Rough figures, taken from calculations and perturbed at random

According to approximate hybrid DFT (HSE06), Mg on Zn's site next to interstitial F in InGaZnO4 (P2/m) (an ordered alloy) (remark: Mg_Zn–F_i(+1) can rearrange into a lower defect; Mg_Zn–F_i can rearrange into a lower defect; the host may rearrange around Mg_Zn–F_i(+1)) has a (2+/1+) charge transition level above the VBM of 0.4 eV.
According to approximate hybrid DFT (HSE06), the strontium-magnesium pair (Sr_Hf–Mg_Hf) in baddeleyite-type HfO2 (remark: the host may rearrange around Mg_Hf–Sr_Hf(0); the host may rearrange around Mg_Hf–Sr_Hf(-2)) has a (0/2-) charge transition level above the VBM of 1.28 eV.
According to approximate DFT (r2SCAN), tungsten-vacancy-assisted migration of tungsten-site niobium in cubic W (Im-3m) (bcc) has an E_m (3D) of 1.75 eV.
According to approximate hybrid DFT (HSE06), the vacancy-cadmium pair (Va_In–Cd_In) in zinc-blende InP (remark: Cd_In–v_In(0) can rearrange into a lower defect; the host may rearrange around Cd_In–v_In(0); Cd_In–v_In can rearrange into a lower defect; v_In(0) can rearrange into a lower defect; the host may rearrange around v_In(0); v_In can rearrange into a lower defect) has a complex binding energy (Fermi energy at the valence band edge, positive means attraction) of 2.24 eV.